Estimated by a model fitted to DFT

Fm-3m Co2MnSi(211) on Fm-3m Cu(100) by ML-predicted r2SCAN+rVV10 -> W$_{sep}$ 3.43 J/m2
NiSi$_2$ (111) deposited on hexagonal ZnS (0001)A by ML-predicted r2SCAN+rVV10 (remark: this method failed a lab check: work of separation) -> W$_{sep}$ 1.19 J/m2
P-6m2 WN(10-12) on Fm-3m Ag(110) by ML-predicted r2SCAN+rVV10 -> W$_{sep}$ 2.72 J/m2
Pnma SrSnO3(001) on P213 ZrOS(110) by ML-predicted r2SCAN+rVV10 -> W$_{sep}$ 1.81 J/m2
Pn-3m Cu2O(110) on C2/m SrBi2O4(100) by ML-predicted r2SCAN+rVV10 -> W$_{sep}$ 0.91 J/m2
δ-NbN (100) deposited on NaScO$_2$ (0001) by ML-predicted r2SCAN+rVV10 (remark: this method failed a lab check: work of separation) -> W$_{sep}$ 0.37 J/m2
Na$_2$Se (110) deposited on YNbO$_4$ (010) by ML-predicted r2SCAN+rVV10 -> W$_{sep}$ 0.44 J/m2
Ti$_2$N (110) deposited on MgI$_2$ (0001) by ML-predicted r2SCAN+rVV10 (remark: this method failed a lab check: work of separation) -> W$_{sep}$ 0.49 J/m2
Os (0001)–rock salt-structured VN (001) interface by ML-predicted r2SCAN+rVV10 (remark: this method has passed no lab check, and failed one on pairs that react) -> W$_{sep}$ 2.85 J/m2
CaBr$_2$ (100) deposited on ThOTe (001) by ML-predicted r2SCAN+rVV10 -> W$_{sep}$ 0.24 J/m2
V$_3$Ge (110) deposited on CaS (100) by ML-predicted r2SCAN+rVV10 (remark: this method failed a lab check: work of separation) -> W$_{sep}$ 1.71 J/m2
YCuS$_2$ (100) deposited on Cu$_2$HgSiTe$_4$ (001) by ML-predicted r2SCAN+rVV10 -> W$_{sep}$ 0.49 J/m2